Calculated results with some random noise added

formula & symmetry & system & functional & remark & result \\
\hline
HfZrO4 & Pc & Ta replacing a Hf atom beside a Sr atom occupying a Hf site, an ordered alloy & approximate HSE06 & the host may rearrange around Sr_Hf–Ta_Hf(+2); the host may rearrange around Sr_Hf–Ta_Hf(+1) & ε(+2/+1) above the valence band maximum 0.06 eV \\
monoclinic HfO2 & P21/c & lanthanum atom occupying a hafnium site next to nitrogen at an oxygen site & approximate HSE06 & La_Hf–N_O(+2) has rearranged away from the named sites; the host may rearrange around La_Hf–N_O(+2); the host may rearrange around N_O(+3) & reaction energy gain for La_Hf(-1) + N_O(+3) → La_Hf–N_O(+2) 1.39 eV \\
4H-SiC & - & complex of substitutional scandium on the silicon sublattice and an oxygen atom at an interstitial site & approximate HSE06 & - & E(+1/0) − E_VBM 0.36 eV \\
sapphire (Al2O3) & - & nearest-neighbour configuration of the Al vacancy and Ge at a site normally held by Al & approximate HSE06 & Ge_Al–v_Al(-4) may not be converged; Ge_Al–v_Al can rearrange into a lower defect & charge transition level (-2/-4) below the conduction band minimum 1.71 eV \\
wurtzite AlN & P63mc & Li on Al's site next to Mg on Al's site & approximate HSE06 & - & binding energy for Li_Al(-1) + Mg_Al(-1) → Li_Al–Mg_Al(-2) -0.52 eV \\
diamond cubic Si & Fd-3m & interstitial C next to interstitial F & approximate HSE06 & - & neutral-state association energy 2.04 eV \\
wurtzite GaN & P63mc & boron at a gallium site paired with a vacancy on the nitrogen site & approximate HSE06 & - & transition level above valence band (+3/+1) 0.78 eV \\